Machine-learning estimates, not calculations

m-HfO2, first-neighbour pair formed by a single W atom replacing Hf and the W_Hf substitutional defect
functional: estimated HSE06
binding energy with pair and constituents neutral: 0.17 eV

β-Ga2O3, Lu at a Ga site paired with Zr in place of one Ga atom
functional: estimated HSE06
association energy for Lu_Ga(0) + Zr_Ga(+1) → Lu_Ga–Zr_Ga(+1): 0.06 eV

CuAu-I ordered InGaAs2, Ag on In's site next to W on In's site, an ordered alloy
functional: ML-estimated HSE06
reaction energy gain for Ag_In(-1) + W_In(+1) → Ag_In–W_In(0): 0.87 eV

rhombohedral LaAlO3, N(i) in charge state +5
functional: ML-estimated r2SCAN
rate-limiting migration barrier: 2.21 eV

crystalline InGaZnO4, with Ga and Zn ordered in rows, Ag on In's site next to Ca on Zn's site
functional: surrogate HSE06
remark: shallow levels aren't counted
+1/0 level relative to the VBM: 0.36 eV

2H-MoS2, complex of Zr substituting for Mo and a Na interstitial
functional: surrogate HSE06
binding energy in the neutral charge state: 2.25 eV

wurtzite GaN (P63mc), O on N's site next to interstitial vanadium (V, which isn't a vacancy)
functional: estimated HSE06 hybrid DFT
remark: shallow levels aren't counted
(+3/+2) charge transition level above the VBM: 1.43 eV

beta-Si3N4, Ba_Si-Li_i pair
functional: ML-HSE06
reaction energy gain for Ba_Si(+1) + Li_i(+1) → Ba_Si–Li_i(+2): 0.34 eV